Within ML-r²SCAN, HfNb₁₂ [I4̄m2] is found to have an ε2^inter(5 eV) of 17.
Sr12In2CuIrPd3 [R-3m] was studied in ML-r²SCAN, where its ε2^inter(5 eV) equals 2.8.
Ca₃GaAu₃ [Pm] was studied in ML-r²SCAN, where its ε2^inter(5 eV) equals 5.2.
Sr5Ni2In [I4/mcm] was studied in ML-r²SCAN, where its ε2^inter(5 eV) equals 2.6.
V₆ZnCd₂P₃ [C2/m] was studied in ML-r²SCAN, where its ε2^inter(5 eV) equals 10.
Hf₃AuC₂ [P6₃/mmc] was studied in ML-r²SCAN, where its ε2^inter(5 eV) equals 8.1.
TaNb2C2 [Immm] was studied in ML-r²SCAN, where its ε2^inter(5 eV) equals 11.
Within ML-r²SCAN, CaTi4AsRh6 [Pmma] is found to have an ε2^inter(5 eV) of 11.
LaSb2 [Fd-3m] was studied in ML-r²SCAN, where its ε2^inter(5 eV) equals 9.
Within ML-r²SCAN, YTi2Ag2 [I4/mmm] is found to have an ε2^inter(5 eV) of 5.5.
Within ML-r²SCAN, La3Zn2Sn [Cmmm] is found to have an ε2^inter(5 eV) of 6.6.
Within ML-r²SCAN, CaSn2Cu3 [P6/mmm] is found to have an ε2^inter(5 eV) of 6.7.
La₆In₂Ni₉Ag₁₂Au [P4̄m2] was studied in ML-r²SCAN, where its ε2^inter(5 eV) equals 5.4.
Ca₂Ti₃Al₃Ir₄ [P2₁/c] was studied in ML-r²SCAN, where its ε2^inter(5 eV) equals 9.
ordered YMgGe₀.₅Si₀.₅ [P6̄m2] was studied in ML-r²SCAN, where its ε2^inter(5 eV) equals 8.2.
Zr₃Ru₅N₂ [P4/mbm] was studied in ML-r²SCAN, where its ε2^inter(5 eV) equals 13.